Machine-learning estimates, not calculations

compound; method; remark; ideal work of separation [J m-2]
film of hexagonal Hf5Si3 (0001) on orthorhombic RuP2 (010); estimated r2SCAN+rVV10; this method failed a lab check: work of separation; 3.4